Approximate values: calculated results with some random noise added.

With exchange and correlation described by approximate r2SCAN meta-GGA, the hole barrier from Si0.75Ge0.25 into Si for the interface of Si0.75Ge0.25 on Si(001) (remark: the alloy is an ordered stand-in) is 0.06 eV.
For reference, the approximate HSE06 hybrid DFT hole barrier from In0.5Al0.5As into InP for the In0.5Al0.5As/InP(001) heterojunction is 0.07 eV.
Approximate HSE06 hybrid DFT | the interface of InAs on GaSb(001) | hole barrier from InAs into GaSb | -0.46 eV
Our approximate HSE06 hybrid DFT estimate of the hole barrier from Al0.25Ga0.75As into GaAs for the Al0.25Ga0.75As/GaAs(001) heterojunction is about -0.1 eV.
The value we adopt for the approximate HSE06 hybrid DFT hole barrier from In0.5Ga0.5As into InP of the In0.5Ga0.5As/InP(001) heterojunction is about 0.25 eV.
If approximate HSE06 hybrid DFT is used for the Si0.5Ge0.5/Ge(001) interface (remark: the alloy is an ordered stand-in), the resulting hole barrier from Si0.5Ge0.5 into Ge is 0.0 eV.
For a system consisting of the Al0.25Ga0.75N/GaN(0001) heterojunction, the approximate r2SCAN meta-GGA hole barrier from Al0.25Ga0.75N into GaN is about -0.07 eV.
According to approximate r2SCAN meta-GGA, the hole barrier from In0.5Ga0.5P into GaAs for the interface of In0.5Ga0.5P on GaAs(001) equals -0.14 eV.
The predicted hole barrier from Ge into Si for the interface of Ge on Si(110), using approximate HSE06 hybrid DFT, is 0.89 eV.
For the hole barrier from Si0.75Ge0.25 into Si of the Si0.75Ge0.25/Si(110) interface (remark: the alloy is an ordered stand-in), approximate r2SCAN meta-GGA yields about 0.16 eV.
The hole barrier from Si into Si0.75Ge0.25 obtained with approximate r2SCAN meta-GGA for the interface of Si on Si0.75Ge0.25(001) (remark: the alloy is an ordered stand-in) is about 0.12 eV.
The approximate HSE06 hybrid DFT functional places the hole barrier from Si0.5Ge0.5 into Si for the Si0.5Ge0.5/Si(110) interface (remark: the alloy is an ordered stand-in) at 0.26 eV.
This section concerns the In0.5Ga0.5As/InP(001) heterojunction, whose hole barrier from In0.5Ga0.5As into InP in approximate HSE06 hybrid DFT is about 0.3 eV.
Method: approximate HSE06 hybrid DFT; property: hole barrier from In0.25Ga0.75As into GaAs; structure: the In0.25Ga0.75As/GaAs(001) heterojunction; value: 0.16 eV.
In this work, the hole barrier from In0.5Al0.5P into In0.5Ga0.5P for the In0.5Al0.5P/In0.5Ga0.5P(001) heterojunction at the approximate r2SCAN meta-GGA level is -0.3 eV.
In the approximate HSE06 hybrid DFT description of the interface between Ge and the Si(001) substrate, the hole barrier from Ge into Si is about 0.96 eV.
What does approximate HSE06 hybrid DFT give for the hole barrier from Si0.75Ge0.25 into Si of the Si0.75Ge0.25/Si(001) interface (remark: the alloy is an ordered stand-in)? 0.19 eV.
